Machine-learning estimates, not calculations

{"compound": "B2 TbMg(111) grown on rhombohedral La4Ti3O12(0001)", "method": "estimated r²SCAN+rVV10", "remark": "this method failed a lab check: work of separation", "ideal work of separation (W_sep) [J/m^2]": 2.1}
{"compound": "Fd-3m ZnGa2O4(110) on P42/nmc HfO2(001)", "method": "estimated r²SCAN+rVV10", "ideal work of separation (W_sep) [J/m^2]": 1.6}
{"compound": "rhombohedral InF3(10-14) grown on cubic C(100)", "method": "estimated r²SCAN+rVV10", "ideal work of separation (W_sep) [J/m^2]": 2.2}
{"compound": "Pa-3 CuS2(110) on P63/mmc Nb4AlC3(0001)", "method": "estimated r²SCAN+rVV10", "ideal work of separation (W_sep) [J/m^2]": 4.3}
{"compound": "body-centered tetragonal In(110) grown on C15 YNi2(110)", "method": "estimated r²SCAN+rVV10", "ideal work of separation (W_sep) [J/m^2]": 2.6}
{"compound": "tetragonal Co2B(110) grown on TiSi2-type RuAl2(111)", "method": "estimated r²SCAN+rVV10", "remark": "this method failed a lab check: work of separation", "ideal work of separation (W_sep) [J/m^2]": 4.1}
{"compound": "cubic YB6(110) grown on orthorhombic Zn2SnO4(001) [spinel (100)]", "method": "estimated r²SCAN+rVV10", "remark": "this method failed a lab check: work of separation", "ideal work of separation (W_sep) [J/m^2]": 2.5}
{"compound": "P-6m2 ZrTe(10-10) on P4/nmm Bi2OS2(001)", "method": "estimated r²SCAN+rVV10", "remark": "this method failed a lab check: work of separation", "ideal work of separation (W_sep) [J/m^2]": 0.4}
{"compound": "Al(001)/Na2O(111)", "method": "estimated r²SCAN+rVV10", "remark": "this method failed a lab check: a work of adhesion's change between two substrates", "separation work [J/m^2]": 0.4}
{"compound": "tetragonal Hf2Si(101) grown on trigonal TiTe2(0001)", "method": "estimated r²SCAN+rVV10", "ideal work of separation (W_sep) [J/m^2]": 1.4}
{"compound": "MAX-phase Ti2AlN(0001) grown on rhombohedral Ti8C5(01-12)", "method": "estimated r²SCAN+rVV10", "ideal work of separation (W_sep) [J/m^2]": 3.9}
{"compound": "hexagonal NbN(10-10) grown on cubic TmAu(100)", "method": "estimated r²SCAN+rVV10", "ideal work of separation (W_sep) [J/m^2]": 3.1}
{"compound": "cubic SrMg(100) grown on tetragonal Zr3Te(100)", "method": "estimated r²SCAN+rVV10", "ideal work of separation (W_sep) [J/m^2]": 2}
{"compound": "tetragonal MnPd(001) grown on monoclinic Ni3Sn4(001)", "method": "estimated r²SCAN+rVV10", "ideal work of separation (W_sep) [J/m^2]": 3.5}
{"compound": "cubic V3Sn(110) grown on cubic RuSi(110)", "method": "estimated r²SCAN+rVV10", "remark": "this method failed a lab check: work of separation", "ideal work of separation (W_sep) [J/m^2]": 5.6}
{"compound": "A15 Cr3Si(110) grown on antifluorite K2S(110)", "method": "estimated r²SCAN+rVV10", "remark": "this method failed a lab check: work of separation", "ideal work of separation (W_sep) [J/m^2]": 1.2}
{"compound": "Pm-3m NdCd(110) on R-3m RbNdS2(10-14)", "method": "estimated r²SCAN+rVV10", "remark": "this method failed a lab check: work of separation", "ideal work of separation (W_sep) [J/m^2]": 0.8}
{"compound": "P-6m2 NbN(10-10) on I-42d CuGaTe2(110)", "method": "estimated r²SCAN+rVV10", "remark": "this method failed a lab check: work of separation", "ideal work of separation (W_sep) [J/m^2]": 0.5}
{"compound": "Nb(110)/MoN-terminated MoN(11−20)", "method": "estimated r²SCAN+rVV10", "remark": "this method has passed no lab check, and failed one on pairs that react", "separation work [J/m^2]": 4.5}
{"compound": "hexagonal Zn(10-10) grown on cubic FeNi3(100)", "method": "estimated r²SCAN+rVV10", "ideal work of separation (W_sep) [J/m^2]": 3.7}
{"compound": "Ag(001)/corundum-type Ga2O3(11−20)", "method": "estimated r²SCAN+rVV10", "remark": "this method failed a lab check: a work of adhesion's change between two substrates", "separation work [J/m^2]": 1.1}
{"compound": "cubic V3Si(110) grown on cubic Ag2O(110)", "method": "estimated r²SCAN+rVV10", "remark": "this method failed a lab check: work of separation", "ideal work of separation (W_sep) [J/m^2]": 5}
{"compound": "CaFe2O4-type SrY2O4(001) grown on orthorhombic ScAlN2(010) [wurtzite (10-10)]", "method": "estimated r²SCAN+rVV10", "ideal work of separation (W_sep) [J/m^2]": 2.1}
{"compound": "Ir(001)/TiSi(210)", "method": "estimated r²SCAN+rVV10", "remark": "this method has passed no lab check, and failed one on pairs that react", "separation work [J/m^2]": 5.2}